Formula  Space group  Theory  Result
tetragonal AlInAs2(100) [zincblende (110)] on rhombohedral BaSnF6(01-12)  -  ML-r2SCAN+rVV10 with HSE06 band edges  barrier height for holes going from AlInAs2 to BaSnF6 6.11 eV
tetragonal strontium barium vanadium oxide (Sr3BaV3O10)  No. 123  ML-DFT (r2SCAN)  estimated energy gap 0.00 eV
monoclinic Ti-Pt compound Ti3Pt25  No. 10  ML-DFT (r2SCAN)  resistivity ρ at 300 K 27.1 μΩ cm
cubic C(110) on cubic CsF(110), coincidence cell 3  -  ML-r2SCAN+rVV10 with HSE06 band edges  barrier height for holes going from C to CsF 0.50 eV